Estimates, from a fitted model

# ML-estimated lattice parameter [nm]; ML-estimated Debye temperature [K]
PdGeTe (No. 198) is 0.6138 269
Dy2MnRu5B2 (No. 127) is 0.935 344
I-43d Co3Sb4Zr3 is 0.810 372
Tl3IO (No. 221) is 0.5700 105
Hf0.08Co0.92FeMnSn (No. 216) is 0.6308 327
R-3m KTmSe2 is 0.4150 238
EuFe3Ge7 (No. 167) is 0.744 347
P4Co3AgO12 (No. 204) is 0.916 463